Ag4AtCl8 in C2/m
functional: ML-HSE
predicted band gap E_g: 0.00 eV

MgZnGeS4 in I-4
functional: ML-HSE06+D3
predicted band gap E_g: 3.70 eV

Th10BeZnAs8 in P-4m2
functional: ML-HSE
predicted band gap E_g: 0.00 eV

PdTl₂I₂Cl₂ in No. 25
functional: ML-HSE
predicted band gap E_g: 1.44 eV

ScAuSe₂ in No. 166
functional: ML-HSE
predicted band gap E_g: 1.70 eV

Ca2Np2Bi3BO15 in P-31c
functional: ML-HSE
predicted band gap E_g: 2.02 eV

Cu₄Cd₂K₂Si₃S₁₂ in No. 44
functional: ML-HSEsol
predicted band gap E_g: 2.47 eV

PuTlBr4Cl2 in P3
functional: ML-HSE
predicted band gap E_g: 1.58 eV

AuNi₂InAl₂O₈ in No. 10
functional: ML-HSE
predicted band gap E_g: 2.14 eV

TlPSeS₂ in No. 71
functional: ML-HSE
predicted band gap E_g: 2.08 eV

V4Fe3Mo2Se3S6 in P-6m2
functional: ML-HSE06+D3
predicted band gap E_g: 0.14 eV

Mn5Pt3S14 in R3m
functional: ML-DD-r2SCANH with spin-orbit coupling
predicted band gap E_g: 0.53 eV

Rh₃La₂O₈ in No. 12
functional: ML-HSE
predicted band gap E_g: 0.87 eV

PtY₈O₄S₃ in No. 166
functional: ML-HSE
predicted band gap E_g: 0.00 eV

K2ReO2Br4 in Cmc21
functional: ML-HSE
predicted band gap E_g: 2.61 eV

SnIn₂CdP₄ in No. 82
functional: ML-HSE
predicted band gap E_g: 1.24 eV

PbBe2MnCl8 in P2/m
functional: ML-HSE
predicted band gap E_g: 4.89 eV

K2Pa2PuAg6 in C2/m
functional: ML-HSE
predicted band gap E_g: 0.00 eV

Cu₂RbBrCl₂ in No. 11
functional: ML-HSE
predicted band gap E_g: 3.41 eV

InCoLa₃S₇ in No. 173
functional: ML-HSE
predicted band gap E_g: 2.54 eV

NaCsSe in P4/nmm
functional: ML-HSE06+D3
predicted band gap E_g: 3.14 eV

CaLuIrO6 in P312
functional: ML-HSE
predicted band gap E_g: 0.20 eV

NiHgSe₂ in No. 14
functional: ML-HSE
predicted band gap E_g: 0.85 eV

UCe₃K₃S₈ in No. 166
functional: ML-HSE
predicted band gap E_g: 2.41 eV